Estimated by a model fitted to DFT

cubic Y2O3 (Ia-3), interstitial Co next to interstitial N / surrogate HSE (remark: shallow levels aren't counted) / (+/0) thermodynamic transition level below the conduction band edge: 3 eV
h-BN, (O_{N}–Li_{i}) defect complex / ML-predicted HSE (remark: shallow levels aren't counted) / (0/-) thermodynamic transition level above the valence band edge: 5.52 eV
monoclinic ZrO2 (P21/c), As on O's site next to interstitial F / ML-HSE / association energy (isolated defects minus complex) for neutral pair from neutral constituents: 2.71 eV
HfO2 (Pca2_1), (Lu_{Hf}–Ta_{Hf}) defect complex / surrogate HSE (remark: shallow levels aren't counted) / (+/0) thermodynamic transition level above the valence band edge: 0.42 eV
zinc-blende GaAs, (Ta_{Ga}–H_{i}) defect complex / estimated HSE / association energy (isolated defects minus complex) for Ta_{Ga}^0 + H_{i}^- ⇌ (Ta_{Ga}-H_{i})^-: 0.59 eV
molybdenite (MoS2) (P6_3/mmc), (Fe_{i}–K_{i}) defect complex / ML-estimated HSE / association energy (isolated defects minus complex) for Fermi level in the middle of the gap: -0.31 eV
zinc-blende ZnS (F-43m), Li hopping between interstitial positions, q=+1 / estimated HSE / migration barrier: 0.57 eV
InGaZnO4 (P2/m), (Si_{Zn}–Zr_{Zn}) defect complex, ordered mixed crystal / ML-predicted HSE / association energy (isolated defects minus complex) for Fermi level in the middle of the gap: -0.96 eV
wurtzite GaN, (Ba_{Ga}–Hf_{Ga}) defect complex / ML-estimated HSE (remark: shallow levels aren't counted) / (2+/+) thermodynamic transition level above the valence band edge: 0.2 eV
TiO2 (I41/amd), F migration by the interstitial mechanism, anatase, charge -1 / ML-HSE / migration barrier: 0.5 eV
monoclinic Ga2O3, (Ge_{Ga}–Y_{Ga}) defect complex / ML-HSE / association energy (isolated defects minus complex) for Fermi level at the conduction band minimum: 0.05 eV
LaAlO3 (R-3c), Ga migration by the interstitial mechanism, rhombohedral, charge +3 / ML-estimated r²SCAN / migration barrier: 0.84 eV
zinc-blende SiGe, (Ag_{Si}–V_{Si}) defect complex, ordered mixed crystal / ML-predicted HSE / association energy (isolated defects minus complex) for Ag_{Si}^- + V_{Si}^- ⇌ (Ag_{Si}-V_{Si})^2-: 0.67 eV
corundum (Al2O3), (Ga_{O}–Ti_{Al}) defect complex / ML-estimated HSE / association energy (isolated defects minus complex) for Fermi level at the conduction band minimum: -0.14 eV
c-Si, (C_{Si}–P_{Si}) defect complex / ML-predicted HSE (remark: shallow levels aren't counted) / (0/-) thermodynamic transition level above the valence band edge: 0.89 eV
rock-salt TiC (Fm-3m), He hopping between interstitial positions / estimated r²SCAN / migration barrier: 0.97 eV